Estimates for ideal, clean interfaces

At the estimated r2SCAN+rVV10 level, P-3m1 MgBr2(0001) on Fm-3m Li2O(111) shows a work of interfacial separation of 0.2 J m⁻². According to estimated r2SCAN+rVV10, P21/m TaSe3(10-2) on Pnma Pt2Ge3(201) has a work of interfacial separation of 1 J m⁻². At the estimated r2SCAN+rVV10 level, I222 Ag2BaSnSe4(001) on I41/a CaZnF4(001) shows a work of interfacial separation of 0.5 J m⁻². At the estimated r2SCAN+rVV10 level, La (111) deposited on RuSi (110) (remark: this method has passed no lab check, and failed one on pairs that react) shows a work of separation (WoS) of 2.7 J m⁻².